Learned estimates of DFT results for real and hypothetical materials (not calculations):

Calculations on K2Fe3S4 (Fddd) with ML-DFT-r2SCAN yield a phonon free energy at 298 K of -18 meV per atom.
With ML-r2SCAN+U, we obtain for MoO$_6$ScW (P$\bar{3}$1c) a phonon free energy at 298 K of 48 meV per atom.
Calculations on V2O3(SO4)2 (R32) with ML-r2SCAN+rVV10 yield a phonon free energy at 298 K of 71 meV per atom.
Calculations on CoFeNbSnTeZr (R3m) with ML-r2SCAN+rVV10 yield a phonon free energy at 298 K of -9 meV per atom.
Calculations on Cd$_2$Sb$_2$Sn (Cmc2$_1$) with ML-r2SCAN+rVV10 yield a phonon free energy at 298 K of -73 meV per atom.
Calculations on Ce$_7$N$_8$Si (Fm$\bar{3}$m) with ML-DFT-r2SCAN yield a phonon free energy at 298 K of 6 meV per atom.
Calculations on BaIn$_2$O$_4$ (Fd$\bar{3}$m) with ML-DFT-r2SCAN yield a phonon free energy at 298 K of 16 meV per atom.
Calculations on Au$_2$MgMoO$_6$ (C2/c) with ML-DFT-r2SCAN yield a phonon free energy at 298 K of 30 meV per atom.
Calculations on AlF$_4$Li (P2$_1$/c) with ML-r2SCAN+U yield a phonon free energy at 298 K of 45 meV per atom.
Calculations on Cu$_2$GeHgTe$_4$ (I$\bar{4}$2m) with ML-r2SCAN+rVV10 yield a phonon free energy at 298 K of -55 meV per atom.
Calculations on AlAsGaSb (Cc) with ML-DFT-r2SCAN yield a phonon free energy at 298 K of -17 meV per atom.
Calculations on AgAlAmK$_5$O$_8$ (P2$_1$/c) with ML-DFT-r2SCAN yield a phonon free energy at 298 K of 12 meV per atom.